Estimates from a network trained on simulations for known or invented materials (not first-principles results)

Lu3Cu8O16 (space group P-4)
functional: ML-r2SCAN+U
formation energy from the elements: -1.53 eV per atom

a-SrSnO₃/AlGaAs₂ interface
functional: ML-r2SCAN with hybrid band edges
remark: a learned potential made the glass; this method failed a lab check
electron tunneling barrier: -0.53 eV

Li₇In₂₁As₁₄S₁₅ (space group R3m)
functional: ML-HSE06
predicted bandgap: 0.94 eV

GaAl₃As₄ (space group P4̄3m), substitutional Mn impurity at the Al site, in the growth environment that most promotes this defect
functional: ML-r2SCAN with HSE06 band edges
remark: further charges may be stable
defect formation energy at mid-gap: 0.54 eV

AgNi₂AsO₆ (space group R3), (21̄1̄3) face, from the bulk band edges
functional: ML-r2SCAN+U
ionization potential: 6.49 eV

β-Al₀.₇₅In₀.₂₅GaO₃/β-Al₀.₅Ga₁.₅O₃ interface, strained to β-Al₀.₇₅In₀.₅Ga₀.₇₅O₃ (010)
functional: an ML model of a dielectric-dependent hybrid+SOC
remark: this method failed a lab check
band offset VBM(β-Al₀.₇₅In₀.₂₅GaO₃) − VBM(β-Al₀.₅Ga₁.₅O₃): -0.08 eV

MgCdZn2Se4 (space group I-42m), Te on Se's site, in the growth that favours it most
functional: ML-r2SCAN+rVV10 with HSE06 band edges
remark: further charges may be stable
defect formation energy at mid-gap: 0.20 eV

Cd₂As₂Pb₃S₁₂ (space group Pbcm), substitutional Br impurity at the S site
functional: ML-HSE06
remark: further charges may be stable
acceptor level (0/-) above Ev: 1.27 eV